Neural-network predictions for real and hypothetical materials.

ML-r2SCAN predicts that the (010) surface of Mg2Si5N8 [Pmn21] (from the bulk band edges) has a VBM depth below vacuum of 5.3 eV. ML-HSE06 gives Sc$_{3}$InS$_{6}$ (130) [Cmc2$_{1}$] (from the bulk band edges) a VBM depth below vacuum of 6.5 eV. ML-HSE06 gives ZnP$_{2}$ (100) [P2$_{1}$/c] (from the bulk band edges) a VBM depth below vacuum of 4.7 eV. ML-HSE06 gives CH$_{5}$B$_{9}$I$_{5}$Cs (101) [P4/nmm] (from the bulk band edges) a VBM depth below vacuum of 6.3 eV. ML-HSE06 predicts that the (100) surface of Sr2PbO4 [I4/mmm] (from the bulk band edges) has a VBM depth below vacuum of 5.6 eV. ML-HSE06 predicts that KTiBr$_{3}$ (100) [Pmn2$_{1}$] (from the bulk band edges) has a VBM depth below vacuum of 5.0 eV. ML-HSE06 gives Cs$_{2}$Ni(NO$_{3}$)$_{4}$ (1-10) [P-1] (from the bulk band edges) a VBM depth below vacuum of 7.2 eV. ML-r2SCAN predicts that the (112) surface of Rb2YReN4 [Pc] (from the bulk band edges) has a VBM depth below vacuum of 3.5 eV.